ScZr3Co4 [Pmmm]; ML-r2SCAN meta-GGA; bulk modulus B 128 GPa
Ba4SrHf5 [P4/mmm]; ML-r2SCAN meta-GGA; plasma energy ħω_p 2.43 eV
MgBe2AlP3 [P63mc]; ML-r2SCAN meta-GGA (remark: without LO-TO splitting); highest optical phonon frequency at Γ 575 cm-1
Bi7V24AsO72 [C2]; ML-r2SCAN meta-GGA; bulk modulus B 30.1 GPa
Cu2Au4Zn [I4/mmm]; ML-r2SCAN meta-GGA; room-temperature resistivity 7.4 μΩ cm
BaCu2O2 [I41/amd], Cu_i migration, ion charge: 1, path: the easiest; ML-HSE06 on a learned potential's paths; migration energy 0.13 eV
HoAs(100) contact to Cu2CdSiS4(010); ML-r2SCAN+rVV10 with HSE06 band edges (remark: this method failed a lab check; 4f levels left out); Schottky barrier Φn 0.80 eV
Ba2Ta2O7 [Imma]; ML-r2SCAN+rVV10; estimated band gap 3.26 eV
PrMnGeO5 [P-1]; ML-HSE06 hybrid DFT; ε∞ 4.07
Cu2Se3 [Pmn21]; ML-r2SCAN+rVV10; bulk modulus B 58 GPa
amorphous SiO2/HfO2 with a mixed-oxide dipole layer (50% Nb, 50% Sr); ML-r2SCAN meta-GGA (remark: a learned potential made the glass; this method failed a lab check; the HfO2 is largely crystalline); threshold-voltage change (ΔVTH) -0.678 V
Sr2HoScTi4Sb2O17 [P21/c]; ML-r2SCAN and HSE06; ε∞ 4.80
Ca2As2O7 [C2/m]; ML-r2SCAN+U; estimated band gap 4.55 eV
interface between Pd(001) and Ta3N5(011) (pseudobrookite type); ML-r2SCAN+rVV10 with HSE06 band edges; Schottky barrier Φn 0.55 eV
Fr2YF5(011) surface [Cmcm]; ML-r2SCAN meta-GGA; VBM depth below vacuum 6.76 eV
Ag2GeTe2S(100) surface [Cmc21], from the bulk band edges; ML-HSE06 hybrid DFT; VBM depth below vacuum 5.24 eV
Zr2HgZn2 [I4/mmm]; ML-r2SCAN meta-GGA; G-modulus 44.4 GPa
Mg5Co7B6C2 [I4/mmm]; ML-r2SCAN meta-GGA; r2SCAN plasma frequency 2.38 eV
fcc Pt, dilute Co solute; ML-r2SCAN meta-GGA; E_sol relative to the pure solute element -0.65 eV
GaTiSbO6 [P21/c], Sb vacancy; ML-HSE06 hybrid DFT (remark: further charges may be stable); charge-state transition level (0/1-) referenced to the VBM 1.61 eV
Hf [P63/mmc], dilute Ta solute; ML-r2SCAN meta-GGA; E_sol relative to the pure solute element 0.67 eV
TaO2(100) contact to CaTe(100); ML-r2SCAN+rVV10 with HSE06 band edges (remark: this method failed a lab check); Schottky barrier Φn 0.93 eV
InGaAs (In content 81.25%)/In0.75Ga0.25As0.5P0.5 heterojunction, pseudomorphic on In0.6875Ga0.3125As(001); ML-HSE06 + SOC (remark: this method failed a lab check); CBO (second layer − the first layer) 0.25 eV
H23C20N6ClO7 [P-1]; ML-r2SCAN+rVV10; electron band mass 11.9 m₀
CaV2O6 [C2/m], strontium dopant on a calcium site (Sr_Ca); ML-r2SCAN with HSE06 band edges (remark: further charges may be stable); charge-state transition level (1+/0) referenced to the VBM 0.89 eV
single-layer BiOI/NiSi2(110); ML-r2SCAN+rVV10 with HSE06 band edges (remark: this method failed a lab check); Schottky barrier Φn -0.22 eV
Ru(10-11) contact to Ta2O5(100); ML-r2SCAN+rVV10 with HSE06 band edges (remark: this method failed a lab check); Schottky barrier Φn 1.11 eV
RbMoBr3 [Pnma]; ML-r2SCAN and r2SCAN+rVV10; ε∞ 3.63
amorphous Y42Zr35P23 oxide; ML-r2SCAN+rVV10 (remark: a learned potential made the glass); Young's modulus 103 GPa
Sc3Ni5Ag5P3 [Cmmm], neutral Sc vacancy, Sc-rich; ML-r2SCAN meta-GGA; formation enthalpy 3.60 eV
Zr [P63/mmc], dilute Ag solute; ML-r2SCAN meta-GGA; E_sol relative to the pure solute element 0.29 eV
I4/mmm In(101) on F-43m BAs(111)A, fit 2; ML-r2SCAN+rVV10 (remark: this method failed a lab check); ideal work of separation 1.69 J/m^2